Surrogate-model predictions

- cuprite Cu₂O (Pn3̄m), Ruᵢ diffusion, q = 0: ML-estimated DFT-HSE06 migration barrier 1 eV
- bixbyite Sc₂O₃, lanthanum–lanthanum complex (La(Sc)–La(Sc)): estimated DFT-HSE06 Eb (positive if bound) for (La(Sc)–La(Sc))⁺ formed from La(Sc)⁰ + La(Sc)⁺ 0.17 eV
- α-SnO (P4/nmm), In on Sn's site next to Si on O's site: estimated DFT-HSE06 Eb (positive if bound) for (In(Sn)–Si(O))⁻ formed from In(Sn)⁻ + Si(O)⁰ 0.17 eV
- C (Fd-3m), Au on C's site next to interstitial C: ML-predicted DFT-HSE06 (remark: shallow levels aren't counted) E(2−/3−) - E_VBM 5.01 eV
- wurtzite AlN, boron–tin complex (B(Al)–Sn(Al)): ML-DFT-HSE06 (remark: shallow levels aren't counted) E(2+/+) - E_VBM 0 eV
- c-Si, gold–copper complex (Au(Si)–Cuᵢ): ML-DFT-HSE06 Eb (positive if bound) for (Au(Si)–Cuᵢ)⁰ formed from Au(Si)⁻ + Cuᵢ⁺ 0.87 eV
- zinc-blende GaAs (F-43m), Ge on Ga's site next to Ta on Ga's site: ML-predicted DFT-HSE06 (remark: shallow levels aren't counted) E(3+/2+) - E_VBM 0.32 eV
- hexagonal La2O3 (P-3m1), Ca on La's site next to Na on La's site: ML-estimated DFT-HSE06 Eb (positive if bound) for (Ca(La)–Na(La))⁻ formed from Ca(La)⁻ + Na(La)⁰ 0.43 eV
- BeO (P63mc), Ru migration by the interstitial mechanism, wurtzite, charge +2: ML-DFT-r2SCAN migration barrier 2.2 eV
- θ-Al₂O₃ (C2/m), Cuᵢ diffusion, q = 0: ML-DFT-HSE06 migration barrier 0.17 eV
- BN (F-43m), Ge on B's site next to Zr on B's site: ML-estimated DFT-HSE06 (remark: shallow levels aren't counted) E(−/2−) - E_VBM 5.68 eV
- monoclinic HfO₂, aluminum–rhenium complex (Al(Hf)–Re(Hf)): ML-DFT-HSE06 (remark: shallow levels aren't counted) E(+/0) - E_VBM 2.92 eV
- wurtzite GaN, calcium–sodium complex (Ca(Ga)–Na(Ga)): surrogate DFT-HSE06 Eb (positive if bound) for (Ca(Ga)–Na(Ga))⁰ formed from Ca(Ga)⁰ + Na(Ga)⁰ 0.93 eV
- 4H-SiC, platinum–vacancy complex (Pt(Si)–V(C)): surrogate DFT-HSE06 (remark: shallow levels aren't counted) E(+/0) - E_VBM 1.2 eV
- tetragonal ZrO₂ (P4₂/nmc), Snᵢ diffusion, q = +4: ML-predicted DFT-r2SCAN migration barrier 2.62 eV
- α-quartz SiO₂ (P3₂21), iron–zinc complex (Fe(Si)–Zn(Si)): estimated DFT-HSE06 Eb (positive if bound) for (Fe(Si)–Zn(Si))⁺ formed from Fe(Si)⁺ + Zn(Si)⁰ 1.08 eV
- α-quartz GeO₂ (P3₁21), diffusion of oxygen-site carbon via oxygen vacancies, q = 0: ML-DFT-r2SCAN migration barrier 3.03 eV
- CaF2 (Fm-3m), As on F's site next to Ni on Ca's site: ML-predicted DFT-HSE06 Eb (positive if bound) for (As(F)–Ni(Ca))³⁻ formed from As(F)²⁻ + Ni(Ca)⁻ 0.82 eV
- rhombohedral AlLaO₃ (R3̄c), Coᵢ diffusion, q = 0: surrogate DFT-r2SCAN migration barrier 1.35 eV
- wurtzite ZnO (P63mc), Lu on Zn's site next to P on O's site: ML-DFT-HSE06 Eb (positive if bound) for neutral pair from neutral constituents 1.57 eV
- zincblende ZnSe, oxygen–beryllium complex (O(Se)–Beᵢ): ML-predicted DFT-HSE06 Eb (positive if bound) for (O(Se)–Beᵢ)²⁺ formed from O(Se)⁰ + Beᵢ²⁺ 0.47 eV
- 2H-WS₂ (P6₃/mmc), aluminum–beryllium complex (Al(W)–Be(W)): ML-predicted DFT-HSE06 (remark: shallow levels aren't counted) E_CBM - E(−/2−) 0.93 eV
- TiO2 (I41/amd), Fe migration by the interstitial mechanism, anatase, charge 0: estimated DFT-HSE06 migration barrier 0.85 eV
- ordered Hf₀.₅Zr₀.₅O₂ (Pc), selenium–potassium complex (Se(O)–Kᵢ), ordered alloy phase: ML-DFT-HSE06 (remark: shallow levels aren't counted) E_CBM - E(7+/5+) 5.02 eV
- MoS2 (P63/mmc), Ga migration by the interstitial mechanism, bulk 2H, charge -1: ML-predicted DFT-r2SCAN migration barrier 1.21 eV
- tetragonal TiSrO₃ (I4/mcm), zirconium–manganese complex (Zr(Sr)–Mnᵢ): surrogate DFT-HSE06 Eb (positive if bound) for (Zr(Sr)–Mnᵢ)⁴⁺ formed from Zr(Sr)²⁺ + Mnᵢ²⁺ 0.26 eV
- cubic InP (F4̄3m), carbon–molybdenum complex (C(P)–Mo(In)): estimated DFT-HSE06 (remark: shallow levels aren't counted) E(2+/+) - E_VBM 0.55 eV
- CuAu-I ordered In₀.₅Ga₀.₅As (P4̄m2), calcium–nitrogen complex (Ca(In)–Nᵢ), ordered alloy phase: estimated DFT-HSE06 Eb (positive if bound) for (Ca(In)–Nᵢ)⁰ formed from Ca(In)⁻ + Nᵢ⁺ 0.75 eV
- zincblende BAs (F4̄3m), Mnᵢ diffusion, q = +2: surrogate DFT-r2SCAN migration barrier 1.52 eV
- ZnGaInO₄ (P2/m), sodium–silicon complex (Na(In)–Si(Ga)), ordered alloy phase: ML-predicted DFT-HSE06 (remark: shallow levels aren't counted) E(0/−) - E_VBM 0.71 eV
- β-Si₃N₄ (P6₃/m), Asᵢ diffusion, q = +3: surrogate DFT-r2SCAN migration barrier 0.26 eV
- bixbyite In₂O₃ (Ia3̄), diffusion of oxygen-site carbon via oxygen vacancies, q = +2: surrogate DFT-r2SCAN migration barrier 1.85 eV